{"compound": "monoclinic GaAsO₄·2H₂O", "space_group": "P2₁/c, #14", "method": "ML-r²SCAN", "effective mass of electrons [mₑ]": 0.45}
{"compound": "tetragonal Ir1 Ni1 Ta4", "space_group": "I422, #97", "method": "ML-r²SCAN", "plasma frequency ω_p [eV]": 3.38}
{"compound": "interface of HgCdS (Hg content 6.25%) with Hg₀.₃₇₅Zn₀.₀₆₂₅Mg₀.₅₆₂₅Se, coherently strained to (110)-oriented InP₀.₅₆₂₅Sb₀.₄₃₇₅", "method": "ML-HSE06 with spin–orbit coupling", "remark": "this method failed a lab check", "VBO (first layer relative to the second layer) [eV]": -0.24}
{"compound": "K4Na2UO6", "space_group": "Cm", "method": "ML-HSE06", "estimated bandgap [eV]": 4.06}
{"compound": "ZrMo₂O₈ (001)/HfGeTe₄ (010) junction", "method": "ML-r2SCAN+rVV10 with HSE06 band edges", "VBO (film relative to the substrate) [eV]": -3.93}
{"compound": "orthorhombic Al2 Fe2 Mn6 Sr1", "space_group": "Pnnm, #58", "method": "ML-r2SCAN, quasi-harmonic to first order", "α_V/3 at room temperature (r2SCAN) [ppm/K]": 14.3}
{"compound": "hexagonal In1 Tm1 Zr2(101̄2) slab", "space_group": "P6₃/mmc, #194", "method": "ML-r²SCAN", "F adsorption energy (r2SCAN) [eV]": -3.17}
{"compound": "Fe12SiO20", "space_group": "I23", "system": "(111) surface", "method": "ML-r²SCAN", "surface formation energy [J/m²]": 1.15}